ML estimates for real and hypothetical materials.

compound & theory & rigid work of separation [J m⁻²] \\
\hline
CuZn(110) contact to SnS monolayer & ML-r2SCAN+rVV10 & 0.82 \\
Cd(10-10) contact to phosphorene monolayer & ML-r2SCAN+rVV10 & 0.51 \\
Hf(0001) contact to PtTe2 monolayer & ML-r2SCAN+rVV10 & 2.05 \\
ZrTe2 contact to h-BN monolayer & ML-r2SCAN+rVV10 & 0.25 \\